Surrogate-model predictions

MnTiO3(0001) (R-3) covered by Sr(0001) (P6_3/mmc)
functional: ML-predicted r2SCAN+rVV10
remark: this method failed a lab check: work of separation
interfacial work of separation: 1.72 J/m^2

CoB(001) (Pnma) covered by Ti2AlN(0001) (P6_3/mmc)
functional: ML-predicted r2SCAN+rVV10
interfacial work of separation: 6.42 J/m^2